Estimated by a model fitted to DFT

Within estimated HSE06, Zn on Si's site next to interstitial Si in Si2N2O [Cmc21] (remark: shallow levels aren't counted) is found to have a transition level above valence band (+1/0) of 1.61 eV. Within ML-r2SCAN, Cu migration by the vacancy mechanism in SiC [F-43m] (3C, on C's site, paired with a vacancy of C, charge +1) is found to have a migration barrier of 4.43 eV. Within ML-predicted HSE06, the Liᵢ-Cuᵢ complex in monoclinic hafnia (remark: shallow levels aren't counted) is found to have a transition level above valence band (+4/+3) of 0.46 eV. Within ML-HSE06, C on O's site next to a vacancy of Al in theta-Al2O3 [C2/m] is found to have a binding energy (positive if they attract) (C_O(-1) + v_Al(-3) → C_O–v_Al(-4)) of -1.45 eV. As on Si's site next to a vacancy of Hf in HfSiO4 [I41/amd] was studied in ML-predicted HSE06, where its binding energy (positive if they attract) (Fermi level at the conduction band's bottom) equals -1.98 eV. As on N's site next to interstitial N in wurtzite AlN [P63mc] was studied in ML-predicted HSE06 (remark: shallow levels aren't counted), where its transition level below conduction band (-1/-3) equals 0.65 eV. Interstitial C next to interstitial Cl in diamond-cubic Ge [Fd-3m] was studied in ML-HSE06, where its binding energy (positive if they attract) (C_i(0) + Cl_i(+1) → C_i–Cl_i(+1)) equals 1.33 eV. Within ML-estimated HSE06, the Ta_Mo-Lu_Mo complex in 2H-molybdenum disulphide [P6₃/mmc, no. 194] is found to have a binding energy (positive if they attract) (Fermi level at the valence band's top) of -0.12 eV. B on N's site next to F on N's site in h-BN [P63/mmc] was studied in surrogate HSE06, where its binding energy (positive if they attract) (Fermi level at mid-gap) equals 2.33 eV. Within estimated HSE06, the Hᵢ-Cuᵢ complex in α-quartz silicon dioxide is found to have a binding energy (positive if they attract) (Cu_i(+1) + H_i(-1) → Cu_i–H_i(0)) of 2.32 eV. Within estimated HSE06, Cd on Ti's site next to Sb on Sr's site in tetragonal SrTiO3 [I4/mcm] is found to have a binding energy (positive if they attract) (Cd_Ti(-2) + Sb_Sr(-1) → Cd_Ti–Sb_Sr(-3)) of 0.07 eV. Within surrogate HSE06, the Mnᵢ-Al_Ga complex in IGZO [P2/m, no. 10] (ordered arrangement of the alloy atoms) is found to have a binding energy (positive if they attract) (Al_Ga(0) + Mn_i(+3) → Al_Ga–Mn_i(+3)) of 0.11 eV. Cd on Zn's site next to a vacancy of Te in ZnTe [F-43m] was studied in ML-estimated HSE06, where its binding energy (positive if they attract) (Cd_Zn(0) + v_Te(0) → Cd_Zn–v_Te(0)) equals 0.58 eV. Within estimated HSE06, the Crᵢ-P_C complex in cubic diamond (carbon) is found to have a binding energy (positive if they attract) (Fermi level at the valence band's top) of -1.82 eV. The Fe–vacancy pair moving on the Zr sublattice in tetragonal zirconium dioxide (net charge 0) was studied in ML-estimated r2SCAN, where its migration barrier equals 3.02 eV. Within estimated HSE06, Cu on W's site next to Ti on W's site in 2H-WSe2 [P63/mmc] is found to have a binding energy (positive if they attract) (Cu_W(0) + Ti_W(0) → Cu_W–Ti_W(0)) of 0.57 eV. Ge interstitial migration in rhombohedral lithium tantalate (net charge 0) was studied in ML-estimated r2SCAN, where its migration barrier equals 0.86 eV. Lu interstitial migration in ordered zinc-blende In₀.₅Ga₀.₅As (triply positive) was studied in estimated HSE06, where its migration barrier equals 1.46 eV. B on Ga's site next to interstitial Fe in zinc-blende GaAs [F-43m] was studied in surrogate HSE06, where its binding energy (positive if they attract) (B_Ga(0) + Fe_i(+1) → B_Ga–Fe_i(+1)) equals 0.14 eV. Be on Hf's site next to Mg on Hf's site in HfZrO4 [Pc] (an ordered alloy) was studied in ML-estimated HSE06, where its binding energy (positive if they attract) (Be_Hf(+1) + Mg_Hf(0) → Be_Hf–Mg_Hf(+1)) equals 1.78 eV. The W_Zn-Sr_Zn complex in cubic zinc sulphide was studied in ML-predicted HSE06, where its binding energy (positive if they attract) (Sr_Zn(0) + W_Zn(-2) → Sr_Zn–W_Zn(-2)) equals 0.09 eV. The Nᵢ-Be_In complex in c-indium(III) oxide was studied in ML-predicted HSE06, where its binding energy (positive if they attract) (Be_In(0) + N_i(+2) → Be_In–N_i(+2)) equals 2.28 eV. Within ML-predicted r2SCAN, the Y–vacancy pair moving on the Ta sublattice in bcc tantalum metal is found to have a migration barrier of 1.07 eV. Within ML-predicted HSE06, the W_Cu-Ag_Cu complex in cuprite (copper(I) oxide) (remark: shallow levels aren't counted) is found to have a transition level above valence band (0/-1) of 1.98 eV. The Mo_Ga-I_O complex in monoclinic gallium(III) oxide was studied in estimated HSE06, where its binding energy (positive if they attract) (Fermi level at the conduction band's bottom) equals 0.2 eV. The Y_Si-Fe_Zr complex in zirconium orthosilicate [I4₁/amd, no. 141] was studied in ML-estimated HSE06, where its binding energy (positive if they attract) (Fe_Zr(0) + Y_Si(-1) → Fe_Zr–Y_Si(-1)) equals 0.8 eV. The Znᵢ-In_Zn complex in zinc(II) oxide was studied in ML-predicted HSE06, where its binding energy (positive if they attract) (In_Zn(+1) + Zn_i(+2) → In_Zn–Zn_i(+3)) equals -1.12 eV. The Mn_Cd-Ge_Cd complex in cadmium telluride was studied in surrogate HSE06, where its binding energy (positive if they attract) (between neutral defects) equals 0.19 eV. The Coᵢ-Se_Si complex in silicon was studied in ML-estimated HSE06 (remark: shallow levels aren't counted), where its transition level above valence band (+1/0) equals 1.02 eV. Within estimated HSE06, the Kᵢ-V_Al complex in aluminum arsenide is found to have a binding energy (positive if they attract) (v_Al(-1) + K_i(+1) → v_Al–K_i(0)) of 0.95 eV. The Ta_Sn-Ge_Sn complex in rutile stannic oxide was studied in estimated HSE06, where its binding energy (positive if they attract) (Ge_Sn(+1) + Ta_Sn(+1) → Ge_Sn–Ta_Sn(+2)) equals -0.2 eV. Within ML-estimated HSE06, the P_Ga-Mn_Ga complex in gallium(III) nitride is found to have a binding energy (positive if they attract) (Fermi level at mid-gap) of 1.15 eV.